# ML estimates for materials that may not exist (not simulated directly)

BiSb$_{3}$Te$_{6}$ [R$\bar{3}$m], N atom occupying a Te lattice site
functional: ML-r2SCAN+rVV10 with HSE06 band edges
remark: further charges may be stable
transition level above valence band (0/-1): 0.0 eV

TiGeO$_{4}$ [C2/m]
functional: ML-r2SCAN+U and HSE06
electronic permittivity: 4.4

SrNbSb [P4/nmm]
functional: ML-r2SCAN
shear modulus: 29 GPa

LaGaO3/LaAl0.75Y0.25O3 on KTaO3(001)
functional: an ML model of a dielectric-dependent hybrid + SOC
remark: this method failed a lab check
electron barrier from the first layer into the second: 0.8 eV

Ti$_{3}$Au/AlN(000$\bar{1}$) interface
functional: ML-r2SCAN with HSE06 band edges
remark: this method failed a lab check
electron barrier: 1.3 eV

Ba$_{3}$Na$_{8}$H$_{2}$Pd$_{3}$F$_{24}$ [P2$_{1}$/m]
functional: ML-r2SCAN+U+rVV10
bulk modulus: 49 GPa

1L-BiOCl on an Au(100) electrode
functional: ML-r2SCAN+rVV10 with HSE06 band edges
remark: this method failed a lab check
electron barrier: 0.0 eV

a-Zr$_{32.4}$Ba$_{1.4}$O$_{66.2}$
functional: ML-r2SCAN
remark: a learned potential made the glass
static dielectric constant: 23

cubic ZnS(110)/rhombohedral LaSb$_{5}$O$_{12}$(10$\bar{1}$4)
functional: ML-r2SCAN+rVV10 with HSE06 band edges
valence offset (film less substrate): 1.6 eV

TiV$_{2}$MoO$_{10}$ [P4]
functional: ML-r2SCAN+U
bulk modulus: 39 GPa

La$_{2}$Zn$_{2}$Ag [Immm]
functional: ML-r2SCAN
formation energy: -0.3 eV/atom

1L-h-BN on a NbS$_{2}$ electrode
functional: ML-r2SCAN+rVV10 with HSE06 band edges
remark: this method failed a lab check
electron barrier: 3.9 eV

film of crystalline W$_{3}$Cr on a-HfO$_{2}$
functional: ML-r2SCAN
remark: a learned potential made the glass; this method failed a lab check
effective work function: 4.0 eV

wolframite-type InNbO$_{4}$(010)/monoclinic Nb$_{2}$O$_{5}$(001), fit 2
functional: ML-r2SCAN+rVV10
remark: this method failed a lab check
work of separation: 1.4 J/m²

Ca$_{5}$PtO$_{6}$ [C2/m]
functional: ML-HSE06
predicted band gap: 3.5 eV

LuB2 on Si(110)
functional: ML-r2SCAN with HSE06 band edges
remark: this method failed a lab check
electron barrier: 0.5 eV